| Formula | Symmetry | Method | Result |
|---|---|---|---|
| Zr₃AgHg₂ | P1̄, No. 2 | ML-r2SCAN, quasi-harmonic to first order | mean linear thermal expansion coefficient at room temperature from r2SCAN 12 ppm/K |
| CaB₂Co₁₆ | Cmmm, No. 65 | ML-r2SCAN, quasi-harmonic to first order | mean linear thermal expansion coefficient at room temperature from r2SCAN 12 ppm/K |
| Er | Fm3̄m, No. 225 | ML-r2SCAN, quasi-harmonic to first order | mean linear thermal expansion coefficient at room temperature from r2SCAN 9 ppm/K |
| Sr₅Sn₃ | P6₃/mcm, No. 193 | ML-r²SCAN | mean linear CTE at room temperature 16 ppm/K |
| Ti₃V₆Cd₁₂P₁₆ | P4₂/mnm, No. 136 | ML-r2SCAN, quasi-harmonic to first order | mean linear thermal expansion coefficient at room temperature from r2SCAN 10 ppm/K |
| Mo₅Ge₃ | Imm2, No. 44 | ML-r²SCAN | mean linear CTE at room temperature 8 ppm/K |
| MnFe2S4 | I-4 | ML-r²SCAN | mean linear CTE at room temperature 7 ppm/K |
| Na2Al2O(OH)6 | Aea2 | ML-r2SCAN, quasi-harmonic to first order | mean linear thermal expansion coefficient at room temperature from r2SCAN 22 ppm/K |
| Ti₆Mn₃Te₆S₈ | P3̄m1, No. 164 | ML-r2SCAN+rVV10 | mean linear CTE at room temperature 14 ppm/K |
| W₂VIn | Fm3̄m, No. 225 | ML-r²SCAN | mean linear CTE at room temperature 8 ppm/K |
| Sc₂Si | Pnma, No. 62 | ML-r2SCAN, quasi-harmonic to first order | mean linear thermal expansion coefficient at room temperature from r2SCAN 10 ppm/K |
| ScP₇N₈ | Cm, No. 8 | ML-r²SCAN | mean linear CTE at room temperature 3 ppm/K |